{"compound": "film of In(110) on SnO2(110)", "method": "ML-r2SCAN+rVV10", "remark": "this method failed a lab check", "interfacial work of separation [J m-2]": 1.34}
{"compound": "orthorhombic intermetallic Dy12MgAl2Co3", "space_group": "Pmmn, orthorhombic", "method": "ML-r2SCAN", "heat of formation [eV per atom]": -0.18}
{"compound": "solid solution of chlorine in molybdenum at a temperature of 550 K", "method": "ML-r2SCAN", "Gibbs energy of GB segregation [eV]": -2.26}
{"compound": "1L-HfSe2 contacted by Tl(0001)", "method": "ML-r2SCAN+rVV10 with HSE06 band edges", "remark": "this method failed a lab check", "n-type SBH [eV]": 0.18}
{"compound": "Hf3Ge2(111) deposited on CsCl(110)", "method": "ML-r2SCAN+rVV10 with HSE06 band edges", "remark": "this method failed a lab check", "n-type SBH [eV]": 1.53}
{"compound": "monoclinic rubidium hexatitanate", "space_group": "C2/m, monoclinic", "method": "ML-r2SCANh", "static ε_r": 29.6}
{"compound": "crystalline Ru3Ti on amorphous HfSiO4 with 4.5 O/nm² between them", "method": "ML-r2SCAN", "remark": "a learned potential made the glass; this method failed a lab check", "metal gate effective work function [eV]": 4.85}
{"compound": "tetragonal manganese tantalum molybdenum oxide (MnTaMoO6)", "space_group": "P4_2nm, tetragonal", "method": "ML-r2SCAN+U", "K_0 [GPa]": 193}